These calculated values have been blurred a little, so none is exact

Compound, Space group, Case, Functional, Remark, Result
HfZrO4, Pc, "complex of an Al_Hf substitution and a W atom occupying a Hf site, an ordered alloy", approximate HSE06, the host may rearrange around Al_Hf(+1), equilibrium binding energy at the host's own trapped hole's level 0.02 eV
β-Ga2O3, C2/m, germanium atom occupying a gallium site next to an O_i interstitial, approximate HSE06, -, charge-conserving binding energy for Ge_Ga(+1) + O_i(0) → Ge_Ga–O_i(+1) -0.01 eV
cubic BAs, F-43m, complex of a C_As substitution and Si at a B site, approximate HSE06, -, binding energy when E_F lies at the conduction band's bottom 1.75 eV
wurtzite GaN, -, single S atom replacing N and B substituting for Ga side by side, approximate HSE06, -, "energy lowering upon pairing, B_Ga(0) + S_N(+1) → B_Ga–S_N(+1) 0.94 eV"
rhombohedral perovskite LaAlO3, -, empty Al lattice site immediately neighbouring the Sr_La substitutional defect, approximate HSE06, -, binding energy (Fermi level at the conduction band's bottom) -0.42 eV
h-BN, P63/mmc, Al atom occupying a B site next to a vacant N site, approximate HSE06, -, binding energy associated with Al_B(0) + v_N(0) → Al_B–v_N(0) 3.05 eV
α-quartz SiO2, -, substitutional Hf on the Si site as a nearest neighbour of a vacancy left by a missing Si atom, approximate HSE06, Hf_Si–v_Si(-4) can rearrange into a lower defect; Hf_Si–v_Si(-4) has rearranged away from the named sites; Hf_Si–v_Si(-4) may not be converged; Hf_Si–v_Si can rearrange into a lower defect; v_Si(-4) may not be converged, pair binding energy at total charge -4 1.36 eV
c-In2O3, -, Ga at a site normally held by In and Si substituting for In side by side, approximate HSE06, -, defect-pair binding energy for Ga_In(0) + Si_In(+1) → Ga_In–Si_In(+1) 0.5 eV
quartz-type GeO2, -, first-neighbour pair formed by the Y_Ge substitutional defect and Hf on the Ge sublattice, approximate HSE06, Hf_Ge–Y_Ge(0) is lower with its parts further apart; Y_Ge can rearrange into a lower defect, binding energy (positive if they attract) (Hf_Ge(0) + Y_Ge(0) → Hf_Ge–Y_Ge(0)) 0.38 eV
monoclinic ZrO2, -, La on Zr's site next to Si on Zr's site, approximate HSE06, some electrons of Si_Zr(-2) may be the host's own, equilibrium binding energy at the conduction band's bottom -0.29 eV
monoclinic HfO2, -, La_Hf substitutional defect and an interstitial Cu atom side by side, approximate HSE06, -, neutral complex dissociation energy 4.71 eV
bulk 2H-MoS2, -, substitutional Se on the S site directly beside Cl occupying one S site, approximate HSE06, -, Fermi-level-dependent binding energy at mid-gap 0.04 eV
cuprite Cu2O, -, substitutional Mg on the Cu sublattice next to Na substituting for Cu, approximate HSE06, the host may rearrange around Mg_Cu–Na_Cu(-1); the host may rearrange around Mg_Cu(-1), energy gain upon Mg_Cu(-1) + Na_Cu(0) → Mg_Cu–Na_Cu(-1) 0.68 eV
zinc-blende GaAs, -, Cu substituting for Ga next to the Si-on-Ga substitution, approximate HSE06, -, binding energy with pair and constituents neutral 1.28 eV
4H-SiC, -, Ga_Si-P_Si pair, approximate HSE06, -, neutral complex dissociation energy 3.02 eV
germanium, -, B_Ge-In_Ge pair, approximate HSE06, -, neutral-state association energy -0.14 eV